Output of a DFT surrogate for materials that may not exist.

With ML-r2SCAN, we obtain for melt-quenched amorphous Se₀.₆₅Ga₀.₁₉Cu₀.₁₆ (remark: a learned potential made the glass) a dielectric constant κ (static) of 13.3.